Approximate values from a learned model for real and hypothetical materials:

According to ML-r²SCAN, Ba7In4NaO24P4 (space group P-43m) has a bulk modulus of 138 GPa. At the ML-HSE06 on a learned potential's paths level, diffusion of interstitial K in HgK2S4Si (space group Pmn2_1) (ion charge: 1, path: the easiest) shows a barrier height for migration of 0.15 eV.